Estimates, from a fitted model

For each compound: ML-estimated Debye temperature θ_D [K]; ML-estimated hardness [HV]; ML-estimated bulk modulus B [gigapascals]; ML-estimated isotropic shear modulus [GPa]; ML-estimated total thermal conductivity [W/(m K)]
LaGeIr | 207 460 120 27.9 3.97
CaPPt3 (P4/nmm) | 204 533 140 57 11.3
CoH (cobalt monohydride) | 612 584 200 97 36.9
Rh0.7Ru0.3 | 505 182 280 161 113
Ge2PdPt | 283 316 150 55 20.6
Ce3Pt4 | 174 398 110 30.8 2.92
Tb(AgTe)3 | 159 108 44 16.4 0.423
Al12Ga | 420 202 77 31.9 112
NaRbSnTe3 | 127 85 14 7.2 0.495
Nd3.6IrMg1.4 | 181 249 52 19.2 0.83
TaSe1.4Te0.6 | 172 244 47 25.1 5.1
TmO | 352 970 150 89 24.4
TaPd | 293 388 210 83 37.5
TaTiNbNi3 | 310 769 190 72 15.9
RhIrLa | 220 563 160 54 13.6
Nd2Fe11.68Cr5.32 | 354 690 120 56 5.1
LuAuRh4 | 278 365 200 72 20.0
WNb2 | 307 345 220 63 70
Zr5Ge1.77Ru1.23 (P63/mcm) | 312 842 130 67 8.0
Fe0.7Ni0.3As (Pnma) | 405 762 130 81 3.50
Li2SiPd3 (P4332) | 263 565 120 35.0 26.3
Na2LiSc2Cl9 | 244 110 20 10.1 1.24
Y0.99In0.01S | 317 408 100 48.5 31.8
YCr2Cd2Se2O4 | 297 503 100 45.2 1.96
ErV2Al4 | 494 517 110 79 21.1
Mo0.31Co0.69 (P63/mmc) | 492 848 250 111 17.3
Mo2N2FeC3 | 702 1883 310 166 21.2
Be2Si | 959 1329 100 107 41.9
GdOs4Ge12 (Im-3) | 330 714 150 73 4.48
Ti9Fe2Ge8Ni18 | 333 600 180 58 6.1
Zr2Ni0.4Ga0.6 | 303 692 110 48.9 10.1
KLuAs2 | 214 264 42 23.7 2.65